Neural-network predictions (not first-principles results).

Crystal, Symmetry, Method, Resistivity at 300 K [μΩ cm]
Ir3Ge2Te, P21/c, ML-DFT-r2SCAN, 37
Au2VSb, P21/m, ML-DFT-PBEsol, 83
Zr3Zn3SiB4Rh4, P4/mmm, ML-DFT-PBEsol, 34
Na3In4Bi4, Immm, ML-DFT-PBEsol, 68
ScCoAl, Pnnm, ML-DFT-PBEsol, 63
LaFe2C3, R3, ML-DFT-r2SCAN, 143
Fe14AlSi, P4/mmm, ML-DFT-r2SCAN, 27
Hf2Ge3, Pmmn, ML-DFT-r2SCAN, 28
Ti3PaAl2O, Fd-3m, ML-DFT-r2SCAN, 151
Ti2SnN, R3m, ML-DFT-r2SCAN, 21
Ti3Mo2, I4/mmm, ML-PBEsol + SOC, 50
Mg2Zn, Fddd, ML-DFT-r2SCAN, 9